Rough figures, taken from calculations and perturbed at random

crystal  symmetry  system  method  result
alpha-aluminum(III) oxide  R$\bar{3}$c, rhombohedral  nitrogen on the oxygen site next to magnesium on the aluminum site (N$_\text{O}$–Mg$_\text{Al}$)  approximate HSE  donor level (0/+1) above E$_{v}$ 1.75 eV
hafnium zirconate  Pc, monoclinic  lanthanum on the hafnium site next to fluorine on the oxygen site (La$_\text{Hf}$–F$_\text{O}$), ordered alloy phase  approximate HSE  donor level (0/+1) above E$_{v}$ 0.52 eV
cubic Sc2O3  Ia-3  N on O's site next to N on O's site  approximate HSE  double donor level (+1/+2) above E$_{v}$ 2.83 eV
indium monophosphide  -  vacancy-mediated gallium diffusion on the indium sublattice, triply negative  approximate r²SCAN  migration energy (E$_{m}$) for three-dimensional transport 2.66 eV